ML estimates for known or invented materials.

ML-DFT (r2SCAN) predicts that CaF8Y2 [#123] has an electronic contribution to the dielectric constant of 2.3. ML-r2SCAN+U and HSE06 gives Ba2CoTeO6 [P-1] an electronic contribution to the dielectric constant of 4.0. ML-DFT (r2SCAN) predicts that GePtTe [#29] has an electronic contribution to the dielectric constant of 25. ML-hybrid DFT (HSE06) gives I2Na [#52] an electronic contribution to the dielectric constant of 4.2. ML-DFT (r2SCAN) predicts that BrCl6Ge2Tl [#205] has an ion-clamped dielectric constant (r²SCAN) of 3.3. ML-hybrid DFT (HSE06) gives Rb2Si2Sn3GeO13 [P-1] an electronic contribution to the dielectric constant of 2.8. ML-hybrid DFT (HSE06) predicts that AsCsF12SrZr [#74] has an electronic contribution to the dielectric constant of 2.0. ML-DFT (r2SCAN) predicts that BaP2 [#14] has an ion-clamped dielectric constant (r²SCAN) of 9. ML-PBEsol+U predicts that NaMnO2 [C2/c] has an electronic contribution to the dielectric constant of 4.8. ML-DFT (r2SCAN) gives F17O6Pa3Sn2Y2 [#9] an ion-clamped dielectric constant (r²SCAN) of 2.8. ML-DFT (r2SCAN) gives Ge7Hf24O64Pb [#111] an electronic contribution to the dielectric constant of 4.6. ML-hybrid DFT (HSE06) predicts that F6GaLiTl2 [#225] has an electronic contribution to the dielectric constant of 3.0. ML-hybrid DFT (HSE06) predicts that Al4Ca3O12Ra3 [#2] has an electronic contribution to the dielectric constant of 3.1. ML-hybrid DFT (HSE06) predicts that BeCo2F10Mg [#15] has an electronic contribution to the dielectric constant of 2.3. ML-hybrid DFT (HSE06) gives Cu2NiGeO4 [P2/m] an electronic contribution to the dielectric constant of 5.1. ML-DFT (r2SCAN) gives CaO3Sn [#62] an ion-clamped dielectric constant (r²SCAN) of 3.9. ML-hybrid DFT (HSE06) predicts that Cr2NiO6Ti [#146] has an electronic contribution to the dielectric constant of 5.4. ML-hybrid DFT (HSE06) predicts that Al7O12V [#146] has an electronic contribution to the dielectric constant of 3.3. ML-HSE06, on the structure from r2SCAN predicts that CeCs2LaS4 [#164] has an optical dielectric constant ε∞ calculated with HSE06 of 4.2. ML-DFT (r2SCAN) gives CdCu2GeSSe3 [#8] an ion-clamped dielectric constant (r²SCAN) of 11. ML-DFT (r2SCAN) predicts that Nb2Te4O13 [I4122] has an electronic contribution to the dielectric constant of 4.8. ML-r2SCAN and HSE06 predicts that ClHK2O [#11] has an electronic contribution to the dielectric constant of 2.2. ML-DFT (r2SCAN) gives Cd2GeO4 [#148] an electronic contribution to the dielectric constant of 3.6. ML-r2SCAN and HSE06 predicts that AgCaO6Ti2 [#15] has an electronic contribution to the dielectric constant of 4.7.